Estimated by a model fitted to DFT

Formula & Symmetry & Case & Functional & Remark & Result \\
\hline
wurtzite GaN & P63mc & rhenium in place of one gallium atom next to substitutional titanium on the gallium sublattice & ML-HSE06 & shallow levels aren't counted & E(+2/+1) − E_VBM 1.95 eV \\
bixbyite In2O3 & Ia-3 & P_In-Cr_i pair & surrogate HSE06 & - & neutral-state association energy 1.59 eV \\
anatase TiO2 & - & Mg_Ti-Cl_i pair & surrogate HSE06 & - & binding energy, neutral complex from neutral partners 2.13 eV \\
cubic Y2O3 & - & nearest-neighbour configuration of Al substituting for Y and an extra Cu atom between lattice sites & surrogate HSE06 & - & binding energy (positive if they attract) (Fermi level at mid-gap) 0.74 eV \\
wurtzite AlN & - & nearest-neighbor pair of lithium replacing an aluminum atom and an indium atom occupying an aluminum site & estimated HSE06 & - & binding energy (positive if they attract) (In_Al(0) + Li_Al(-2) → In_Al–Li_Al(-2)) 0.02 eV \\
fcc Ag & - & Te_Ag + V_Ag complex & surrogate r2SCAN & - & long-range migration barrier 0.6 eV \\
α-Al2O3 & - & Si_Al-Sn_Al complex & ML-predicted HSE06 & - & reaction energy gain for Si_Al(+1) + Sn_Al(-1) → Si_Al–Sn_Al(0) 0.69 eV \\
baddeleyite-type HfO2 & - & extra Mn atom between lattice sites paired with the Mo-on-Hf substitution at nearest-neighbour distance & ML-estimated HSE06 & shallow levels aren't counted & +5/+4 charge-state transition energy above the VBM 1.57 eV \\
4H-SiC & P63mc & substitutional Al on the Si sublattice paired with substitutional As on the C sublattice & estimated HSE06 & - & charge-neutral pair binding energy 3.51 eV \\
rhombohedral LaAlO3 & - & N on O's site next to Sb on La's site & surrogate HSE06 & shallow levels aren't counted & thermodynamic +5/+3 level above the valence band 1.12 eV \\
monoclinic ZrO2 & P21/c & first-neighbour pair formed by interstitial Be and a single In atom replacing Zr & ML-estimated HSE06 & - & binding energy (attraction positive) for In_Zr(0) + Be_i(+2) → In_Zr–Be_i(+2) 0.34 eV \\
silicon & - & defect pair of a substitutional Se impurity and the vanadium interstitial & estimated HSE06 & - & binding energy (positive if they attract) (Fermi level at the valence band's top) -0.53 eV \\
cubic BN & - & interstitial O atom as a nearest neighbour of Ca on the B sublattice & surrogate HSE06 & - & binding energy (attraction positive) for Ca_B(-1) + O_i(0) → Ca_B–O_i(-1) 0.85 eV \\
2H-MoS2 & - & Ga_Mo-Cr_i pair & ML-HSE06 & shallow levels aren't counted & ε(0/-1) − E_V 0.51 eV \\
CaF2 & Fm-3m & Cr on interstitial sites carrying total charge 0, fluorite-type & estimated HSE06 & - & migration barrier 1.31 eV \\
sinoite (Si2N2O) & - & nearest-neighbour configuration of an interstitial Cu atom and the B_Si substitutional defect & estimated HSE06 & shallow levels aren't counted & 0/-2 ionization level above the VBM 5.54 eV \\